# A fitted model's guesses for materials that may not exist (not simulated directly)

ML-r2SCAN+rVV10 gives CaYCuS₃ in Pnma, orthorhombic a direction-averaged coefficient of linear thermal expansion (CLTE) at 300 K of 13.3 ppm/°C.
an ML model of the study of adsorption in HSE06 (starting from r2SCAN's structures) gives the (100) surface of Sm₂Ru in Pnma, orthorhombic an O adsorption energy (HSE06) of -2.37 eV.